A (101)-oriented surface of ordered Hf0.5Zr0.5Ga4 (Pmma, orthorhombic) was studied in ML-r2SCAN meta-GGA, where its meta-GGA (r2SCAN) adsorption energy for *F equals -1.6 eV.
A (001)-oriented surface of TiGa3 (I4/mmm, tetragonal) was studied in an ML model of the study of adsorption in HSE06+D4 (starting from r²SCAN's structures), where its HSE06+D4 adsorption energy of hydrogen equals -0.3 eV.